{"formula": "K2ZrReI6", "sg": "P-6m2", "xc": "ML-r2SCAN+rVV10", "density [g/cm3]": 4.87}
{"formula": "strontium thioaluminate (SrAl2S4)", "sg": "Cccm", "xc": "ML-r2SCAN and r2SCAN+rVV10", "below-gap reflectance": 0.119}
{"formula": "ThRu6Zn5", "sg": "C2/c", "xc": "ML-r2SCAN meta-GGA", "density [g/cm3]": 10.8}
{"formula": "MgB2C2", "sg": "Pmmn", "xc": "ML-r2SCAN + SOC", "r2SCAN gap with SOC [eV]": 0.91}